Approximate values from a learned model.

A (201)-oriented surface of CaHfGe2 (calcium hafnium germanide) [Pnma, no. 62] was studied in ML-r2SCAN+rVV10, where its work function φ equals 3.72 eV. Within ML-r2SCAN, KMoO2F3 [Imma] is found to have a high-frequency relative permittivity of 2.44. Al2MgSe2Te2 [C2, no. 5] was studied in ML-r2SCAN+rVV10, where its effective mass of a hole (m*h) equals 0.96 mₑ. Within ML-r2SCAN+rVV10, a (11-21)-oriented surface of dizirconium silicide [P63mc, no. 186] is found to have a work function φ of 3.86 eV. The La–Ti exchange defect in lanthanum dititanate [Fd-3m, no. 227] (charge: 0) was studied in ML-r2SCAN, where its formation energy of a pair of neighbouring anti-site defects equals 2.90 eV. Within ML-r2SCAN with HSE06 band edges, the Ge(Zn) defect in double perovskite lanthanum zinc titanate (remark: further charges may be stable) is found to have a (0/+1) donor level above the valence band of 3.93 eV. P-3m1 ZrSe2(0001) on P63/mmc LiO(10-10) was studied in ML-r2SCAN+rVV10 with HSE06 band edges, where its VBO (ZrSe2 relative to LiO) equals 0.36 eV. CuZn(SeO3)2 [P21/c] was studied in ML-r2SCAN, where its shear modulus equals 28.4 GPa. Within ML-r2SCAN+rVV10, the Pt (111)/WSi2N4 monolayer junction is found to have an unrelaxed work of separation W_sep of 0.56 J/m^2. the Ba0.5Ca0.5TiO3/KNbO3 heterojunction on LSAT(001) was studied in an ML model of a dielectric-dependent hybrid + SOC (remark: this method failed a lab check), where its CBO (KNbO3 relative to Ba0.5Ca0.5TiO3) equals -0.70 eV. Within ML-r2SCAN, intermetallic PdCuAl2 [Fm-3m, no. 225] is found to have a r2SCAN plasma frequency of 7.62 eV. the In0.875Ga0.125As0.25P0.75/InAlAs (In fraction 0.4375) heterojunction on InP(001) was studied in ML-HSE06 + SOC (remark: this method failed a lab check), where its CBO (In0.4375Al0.5625As relative to In0.875Ga0.125As0.25P0.75) equals 0.41 eV.